# Surrogate-model predictions for known or invented materials (not calculations)

[ML-r²SCAN+rVV10 with HSE06 band edges] BaSrTi2O6(110) (I4mm) [perovskite (100)]/Sm2O2S(0001) (P-3m1) interface (remark: 4f levels left out): barrier height for holes going from BaSrTi2O6 to Sm2O2S = -0.88 eV
[ML-r²SCAN and r²SCAN+rVV10] ReSbO5 (I-4): low-frequency dielectric constant = 9.9
[ML-r²SCAN+rVV10] Cu3Au(111)–monolayer BiOI interface: energy per unit area to separate the interface into unrelaxed slabs = 0.47 J/m^2
[ML-r²SCAN+rVV10 with HSE06 band edges] Cu2MgGeTe4 (I-42m), Ni on Mg's site (remark: further charges may be stable): charge-state transition level (0/-1) referenced to the VBM = 0.55 eV
[ML-r2SCAN] tetragonal RbGa3 (I-4m2, tetragonal), 300 K: phonon thermal conductivity of the isotopically pure crystal = 1.44 W/m·K
[ML-r²SCAN+rVV10 with HSE06 band edges] P4/nmm SnO(001) on Pnma SrGd2O4(001) (remark: 4f levels left out): barrier height for holes going from SnO to SrGd2O4 = 2.31 eV
[ML-r2SCAN] Ag2CuPTeSe3 (Pmn21), (110) surface: surface energy γ = 0.17 J/m^2
[ML-r2SCAN] interface between Mo3Si and Ga2AsSb(001): interface energy = 1.48 J/m^2
[ML-r²SCAN+U] Hf9Au22 (P1): formation energy per atom = -0.56 eV atom⁻¹
[ML-r²SCAN+rVV10] triclinic Be13Zn8Cd13S32 (P1, triclinic), (1-10) facet: IP = 5.76 eV
[ML-HSE06] SnS (P42/m), S vacancy (remark: further charges may be stable): charge-state transition level (+1/0) referenced to the VBM = 0.48 eV
[ML-r2SCAN] Ba2Nb3AgPt2 (Immm): bulk modulus K = 67 GPa
[ML-r2SCAN] monoclinic CaAu2F8 (P21/c, monoclinic), Au–Ca antisite pair, charge: 0: swap energy ΔE_swap for two nearby atoms = 2.63 eV
[ML-r²SCAN with HSE06's shift] amorphous Ge42Te45Se13 (remark: a learned potential made the glass; this method failed a lab check): predicted Tauc-plot optical bandgap = 0.48 eV
[ML-r²SCAN+rVV10] a-Sb-Te-As-Sn (33 at.% Te, 19 at.% As and 12 at.% Sn, balance Sb) (remark: a learned potential made the glass): formation energy per atom = 0.03 eV atom⁻¹
[ML-r²SCAN+rVV10] tetragonal TeH30C6Se2O9 (I-4m2, tetragonal): average electron effective mass = 2.33 m₀
[ML-r²SCAN+rVV10 with HSE06 band edges] Y2SiO5(001)/Au(111) interface: n-type SBH = 4.23 eV
[ML-r²SCAN+U] tetragonal CaCo7F16 (I422, tetragonal) (remark: without LO-TO splitting): highest Γ-point phonon frequency = 489 1/cm
[ML-r2SCAN] Ti6GaO2 (P-62m): shear modulus = 84 GPa
[ML-r2SCAN] body-centered cubic Ta, dilute solid solution of yttrium: dissolution energy from the elemental solute = 2.10 eV
[ML-r2SCAN] interface between PtGe2 and CdZnTe2(110): interface energy = 0.76 J/m^2
[ML-r2SCAN] rhombohedral Cu7GaAl6O14 (R-3, rhombohedral): bulk modulus K = 185 GPa
[ML-r²SCAN+rVV10 with HSE06 band edges] In(001)–monolayer SnS2 interface (remark: this method failed a lab check): n-type SBH = 0.20 eV
[ML-PBEsol] hexagonal Sr3HgCu5 (P63/mcm, hexagonal), (0001) facet: surface energy γ = 0.62 J/m^2
[ML-r²SCAN+rVV10] hexagonal CuSrAuSe2 (P-6, hexagonal): valence-band hole effective mass = 0.76 m₀
[ML-r2SCAN] Mo3Cd on amorphous Al2O3 (remark: a learned potential made the glass; this method failed a lab check): effective gate work function φm,eff = 3.96 eV
[ML-r²SCAN+rVV10] Na3OCl(110) (Pm-3m)/LaScO3(100) (Pnma) interface (remark: this method failed a lab check): interfacial work of separation = 0.87 J/m^2
[ML-r²SCAN with HSE06 band edges] interface between ScGe and AlSb(001) (remark: this method failed a lab check): n-type SBH = 0.71 eV
[ML-r²SCAN with HSE06 band edges] monoclinic Ba3Ca2Si2N6 (C2/c, monoclinic), substitutional germanium impurity at the nitrogen site, Δμ at the growth limit of lowest defect ΔHf (remark: further charges may be stable): E_form (EF at midgap) = 2.82 eV
[ML-r2SCAN] Th5GeS5 (C2/m): shear modulus = 40.0 GPa
[ML-r²SCAN+rVV10] monoclinic C9H6TeCuO2 (C2/m, monoclinic): predicted band gap Eg = 1.23 eV
[ML-r²SCAN+rVV10] MnSn2Te4 (R-3m): ωp = 2.41 eV